Rough figures, taken from calculations and perturbed at random

HfZrO4 (space group Pc), Si_Hf-H_i complex, an ordered alloy | approximate HSE06 | Fermi-level-dependent binding energy at the host's own trapped hole's level 0.05 eV
4H-SiC, B-on-Si substitution and one N atom in place of a host C atom side by side | approximate HSE06 | stabilization energy of the pair in B_Si(-1) + N_C(+1) → B_Si–N_C(0) 0.92 eV
polar orthorhombic HfO2, Y_Hf-H_i complex | approximate HSE06 | pair binding energy at total charge +1 -0.12 eV
diamond cubic Si (space group Fd-3m), Bi on Si's site next to Se on Si's site | approximate HSE06 | binding energy for all-neutral constituents 1.3 eV
α-quartz SiO2, Ge_Si-O_i pair | approximate HSE06 | binding energy (attraction positive) for Ge_Si(0) + O_i(0) → Ge_Si–O_i(0) 0.09 eV
monoclinic ZrO2, C substituting for O in the first coordination shell of the Ga-on-Zr substitution | approximate HSE06 | position of the +1/-3 level above the VBM 4.12 eV
wurtzite GaN, interstitial N next to interstitial N | approximate HSE06 (remark: at or just beyond a band edge in HSE06) | transition level above valence band (0/-1) 3.14 eV
β-Ga2O3, nearest-neighbor pair of a Cl atom occupying an O site and a Ca atom occupying a Ga site | approximate HSE06 | complex binding energy for total charge +1 0.12 eV
crystalline InGaZnO4, with Ga and Zn ordered in rows, Hf on In's site next to a vacancy of Zn | approximate HSE06 (remark: the host may rearrange around Hf_In–v_Zn(+2); a lower state of Hf_In–v_Zn(+2) may be missing; the host may rearrange around Hf_In–v_Zn(+1)) | thermodynamic charge transition level (+2/+1) from the valence band 0.34 eV